# Properties predicted by machine learning for materials that may not exist (not simulated directly)

When tetragonal Ag3IrCa4 (space group P4/mmm) is calculated with ML-DFT (r2SCAN), the C33 is 69 GPa.

We ran ML-r²SCAN+rVV10 on orthorhombic Co3Ca4Sr2S3 (space group Cmcm) and found that its C33 is 89 GPa.